# ML estimates for materials that may not exist (not simulated directly)

Rb3TlBr4 (space group I4/mmm) / ML-r²SCAN+rVV10 / K_0: 16.7 GPa
cubic beryllium sulphide (BeS) (space group F-43m), native Be interstitial (Be_i), in the growth that favours it most / ML-r²SCAN with HSE06 band edges (remark: further charges may be stable) / formation energy with the Fermi level at midgap: 2.82 eV
trigonal Hg2 La1 P2 (space group P-3m1) / ML-r²SCAN, quasi-harmonic to first order / mean linear thermal expansion coefficient at 300 K from r2SCAN: 15.1 10⁻⁶/K
CaZnSO5 (space group C2/c) / ML-r2SCAN / hole effective mass: 2.40 m_0
Si0.9375Sn0.0625/In0.3125Ga0.6875P on Si(110) / ML-HSE06 with spin–orbit coupling (remark: this method failed a lab check) / conduction-band offset (In0.3125Ga0.6875P minus Si0.9375Sn0.0625): 0.44 eV
HfSi2(010) [Cmcm] on top of YSF(0001) [P6_3/mmc] / ML-r²SCAN+rVV10 (remark: this method failed a lab check) / work of interfacial separation: 1.16 J m⁻²
SmNi4P2 (space group Pnnm) / ML-r2SCAN / intraband plasma frequency: 2.53 eV
tetragonal Ca5 Ga3 (space group I4/mcm) / ML-r2SCAN / intraband plasma frequency: 2.28 eV
monoclinic As2 Co1 Ir1 Ti2 (space group Pm), Co vacancy defect (Vac_Co) / ML-DD-RSH-CAM (remark: further charges may be stable) / E(+/0) - E_VBM: 1.03 eV
triclinic Ac3 Bi2 Pb3 Pt5 Sb2 (space group P1) / ML-r²SCAN+rVV10 / shear elastic modulus: 26.4 GPa
monoclinic Hf1 O12 Rb3 Si3 Ta1 (space group Cc) / ML-HSE06 / static relative permittivity: 11.6
orthorhombic O5 Sr3 Zn2 (1 1 0) (space group Immm), from the bulk band edges / ML-r2SCAN / ionization energy: 4.12 eV
LaCuSnS3 (space group Pnma), neutral S vacancy, S-rich / ML-r2SCAN / formation energy E_f: 2.93 eV
tetragonal In4 Ru3 Si1 (1 1 4) (space group I4/mmm) / ML-r2SCAN / energy of adsorption of NH3 (r²SCAN meta-GGA): -0.86 eV
glassy Al0.51Hf0.4La0.04Si0.05O1.72 / ML-r2SCAN (remark: a learned potential made the glass) / static relative permittivity: 13.2
glassy Al0.49Si0.22Zr0.18Ba0.11O1.65 / ML-r²SCAN+rVV10 (remark: a learned potential made the glass) / E-modulus: 96 GPa